| Formula | Space group | Functional | ε″ (interband, 5 eV) |
|---|---|---|---|
| La4GePS2 | P2/m | ML-r²SCAN | 6.8 |